Formula  Method  Remark  Estimated gap with tail states [eV]
amorphous Y0.49Si0.31Al0.2O1.655  ML-HSE06  a learned potential made the glass  5.53